Estimated by a model fitted to DFT

| Crystal | Space group | System | Method | Remark | Result |
|---|---|---|---|---|---|
| C-type Sc$_2$O$_3$ | - | germanium on the scandium site adjacent to boron on the scandium site ($\mathrm{Ge_{Sc}}$–$\mathrm{B_{Sc}}$) | ML-HSE06 | shallow levels aren't counted | transition level ε(3-/-) measured from the VBM 5.31 eV |
| zinc-blende AlAs | F-43m | Lu on Al's site next to interstitial H | ML-predicted HSE06 | - | complex binding energy (Fermi level at the conduction band minimum, energy released on pairing) 0.31 eV |
| monoclinic HfO$_2$ | P2$_1$/c | lithium in an interstitial position adjacent to phosphorus on the oxygen site ($\mathrm{Li_{i}}$–$\mathrm{P_{O}}$) | estimated HSE06 | shallow levels aren't counted | transition level ε(2-/0) measured from the VBM 5.53 eV |
| cuprite Cu$_2$O | - | germanium on the copper site adjacent to chlorine on the oxygen site ($\mathrm{Ge_{Cu}}$–$\mathrm{Cl_{O}}$) | ML-estimated HSE06 | - | complex binding energy ($\mathrm{Cl_{O}}^{-}$ + $\mathrm{Ge_{Cu}}^{+}$ -> ($\mathrm{Cl_{O}}$-$\mathrm{Ge_{Cu}}$)$^{0}$, energy released on pairing) 0.9 eV |
| monoclinic ZrO$_2$ | - | nitrogen in an interstitial position adjacent to carbon on the oxygen site ($\mathrm{N_{i}}$–$\mathrm{C_{O}}$) | ML-HSE06 | shallow levels aren't counted | transition level ε(3+/5+) measured from the VBM 2.13 eV |
| Si$_2$N$_2$O | Cmc2$_1$ | hafnium on the silicon site adjacent to carbon on the nitrogen site ($\mathrm{Hf_{Si}}$–$\mathrm{C_{N}}$) | ML-HSE06 | - | complex binding energy ($\mathrm{C_{N}}^{+}$ + $\mathrm{Hf_{Si}}^{0}$ -> ($\mathrm{C_{N}}$-$\mathrm{Hf_{Si}}$)$^{+}$, energy released on pairing) -0.06 eV |
| CuAu-I ordered In$_{0.5}$Ga$_{0.5}$As | - | magnesium on the indium site adjacent to magnesium on the gallium site ($\mathrm{Mg_{In}}$–$\mathrm{Mg_{Ga}}$), ordered arrangement of the alloy atoms | ML-estimated HSE06 | - | complex binding energy (Fermi level at the valence band maximum, energy released on pairing) -0.06 eV |
| ZnS | F-43m | Mo migration by the interstitial mechanism, zinc-blende, charge +2 | estimated r2SCAN | - | migration barrier 1.01 eV |
| diamond cubic Si | Fd-3m | Bi on Si's site next to interstitial Fe | surrogate HSE06 | - | complex binding energy ($\mathrm{Bi_{Si}}^{0}$ + $\mathrm{Fe_{i}}^{0}$ -> ($\mathrm{Bi_{Si}}$-$\mathrm{Fe_{i}}$)$^{0}$, energy released on pairing) 0.09 eV |
| 4H-SiC | P6$_3$mc | chlorine on the carbon site adjacent to aluminum on the silicon site ($\mathrm{Cl_{C}}$–$\mathrm{Al_{Si}}$) | surrogate HSE06 | - | complex binding energy (neutral defects, energy released on pairing) 3.68 eV |
| diamond-cubic C | Fd$\bar{3}$m | interstitial zirconium diffusion, +2 charge state | ML-estimated HSE06 | - | migration barrier 2.57 eV |
| magnesium oxide MgO | - | oxygen vacancy defect adjacent to an oxygen vacancy defect ($\mathrm{Vac_{O}}$–$\mathrm{Vac_{O}}$) | ML-HSE06 | - | complex binding energy ($\mathrm{Vac_{O}}^{+}$ + $\mathrm{Vac_{O}}^{2+}$ -> ($\mathrm{Vac_{O}}$-$\mathrm{Vac_{O}}$)$^{3+}$, energy released on pairing) -0.71 eV |
| 2H-MoS$_2$ | - | lithium in an interstitial position adjacent to boron on the molybdenum site ($\mathrm{Li_{i}}$–$\mathrm{B_{Mo}}$) | ML-estimated HSE06 | - | complex binding energy (Fermi level in the middle of the gap, energy released on pairing) 1.35 eV |
| wurtzite AlN | P63mc | N on Al's site next to interstitial Cl | ML-HSE06 | shallow levels aren't counted | transition level ε(-/0) measured down from the CBM 2.66 eV |
| monoclinic Ga$_2$O$_3$ | - | hydrogen in an interstitial position adjacent to fluorine in an interstitial position ($\mathrm{H_{i}}$–$\mathrm{F_{i}}$) | estimated HSE06 | shallow levels aren't counted | transition level ε(0/+) measured from the VBM 0.7 eV |
| gallium nitride GaN | - | copper on the gallium site adjacent to aluminum on the gallium site ($\mathrm{Cu_{Ga}}$–$\mathrm{Al_{Ga}}$) | ML-HSE06 | - | complex binding energy ($\mathrm{Al_{Ga}}^{0}$ + $\mathrm{Cu_{Ga}}^{-}$ -> ($\mathrm{Al_{Ga}}$-$\mathrm{Cu_{Ga}}$)$^{-}$, energy released on pairing) 0.03 eV |
| garnet Y$_3$Al$_5$O$_{12}$ | Ia$\bar{3}$d | interstitial tin diffusion, +4 charge state | ML-HSE06 | - | migration barrier 1.6 eV |
| indium gallium zinc oxide InGaZnO$_4$ | P2/m | magnesium on the zinc site adjacent to boron on the indium site ($\mathrm{Mg_{Zn}}$–$\mathrm{B_{In}}$), ordered arrangement of the alloy atoms | surrogate HSE06 | shallow levels aren't counted | transition level ε(0/+) measured down from the CBM 2.63 eV |
| zinc-blende GaAs | F-43m | W on Ga's site next to a vacancy of Ga | ML-predicted HSE06 | - | complex binding energy ($\mathrm{W_{Ga}}^{+}$ + $\mathrm{Vac_{Ga}}^{2-}$ -> ($\mathrm{W_{Ga}}$-$\mathrm{Vac_{Ga}}$)$^{-}$, energy released on pairing) 1.43 eV |
| zinc-blende SiGe | F-43m | Sr on Si's site next to interstitial Li, an ordered alloy | ML-HSE06 | shallow levels aren't counted | transition level ε(-/0) measured from the VBM 0.44 eV |
| calcium fluoride CaF$_2$ | Fm$\bar{3}$m | chlorine in an interstitial position adjacent to lithium on the calcium site ($\mathrm{Cl_{i}}$–$\mathrm{Li_{Ca}}$) | ML-estimated HSE06 | shallow levels aren't counted | transition level ε(+/2+) measured from the VBM 0.63 eV |
| cubic Y$_2$O$_3$ | - | chlorine on the oxygen site adjacent to carbon on the yttrium site ($\mathrm{Cl_{O}}$–$\mathrm{C_{Y}}$) | ML-predicted HSE06 | shallow levels aren't counted | transition level ε(2+/3+) measured down from the CBM 5.26 eV |
| alpha-Al$_2$O$_3$ | - | sulfur on the oxygen site adjacent to rhenium on the aluminum site ($\mathrm{S_{O}}$–$\mathrm{Re_{Al}}$) | ML-estimated HSE06 | shallow levels aren't counted | transition level ε(3+/4+) measured down from the CBM 7.25 eV |
| Ni | Fm-3m | Ru migration by the vacancy mechanism, fcc, on Ni's site, paired with a vacancy of Ni | ML-estimated r2SCAN | - | migration barrier 1.44 eV |
| cubic BN | - | nickel in an interstitial position adjacent to oxygen on the nitrogen site ($\mathrm{Ni_{i}}$–$\mathrm{O_{N}}$) | estimated HSE06 | shallow levels aren't counted | transition level ε(+/2+) measured from the VBM 1.64 eV |
| 2H-WS$_2$ | - | beryllium on the tungsten site adjacent to beryllium on the tungsten site ($\mathrm{Be_{W}}$–$\mathrm{Be_{W}}$) | ML-HSE06 | shallow levels aren't counted | transition level ε(-/0) measured from the VBM 0.36 eV |
| zircon-type ZrSiO$_4$ | - | phosphorus on the silicon site adjacent to arsenic on the zirconium site ($\mathrm{P_{Si}}$–$\mathrm{As_{Zr}}$) | ML-estimated HSE06 | - | complex binding energy ($\mathrm{As_{Zr}}^{3-}$ + $\mathrm{P_{Si}}^{-}$ -> ($\mathrm{As_{Zr}}$-$\mathrm{P_{Si}}$)$^{4-}$, energy released on pairing) 0.3 eV |
| rutile TiO2 | P42/mnm | vacancy of Ti next to interstitial Mn | surrogate HSE06 | - | complex binding energy ($\mathrm{Vac_{Ti}}^{4-}$ + $\mathrm{Mn_{i}}^{3+}$ -> ($\mathrm{Vac_{Ti}}$-$\mathrm{Mn_{i}}$)$^{-}$, energy released on pairing) 2.08 eV |
| HfSiO$_4$ | I4$_1$/amd | fluorine in an interstitial position adjacent to aluminum on the hafnium site ($\mathrm{F_{i}}$–$\mathrm{Al_{Hf}}$) | ML-predicted HSE06 | - | complex binding energy ($\mathrm{Al_{Hf}}^{-}$ + $\mathrm{F_{i}}^{-}$ -> ($\mathrm{Al_{Hf}}$-$\mathrm{F_{i}}$)$^{2-}$, energy released on pairing) -0.31 eV |
| wurtzite BeO | P6$_3$mc | interstitial molybdenum diffusion, +2 charge state | ML-HSE06 | - | migration barrier 2.11 eV |
| GaSb | F-43m | Ti migration by the vacancy mechanism, zinc-blende, on Ga's site, paired with a vacancy of Ga, charge -2 | surrogate r2SCAN | - | migration barrier 1.78 eV |
| orthorhombic NiSi | Pnma | diffusion of the $\mathrm{W_{Si}}$-$\mathrm{Vac_{Si}}$ complex | surrogate r2SCAN | - | migration barrier 1.91 eV |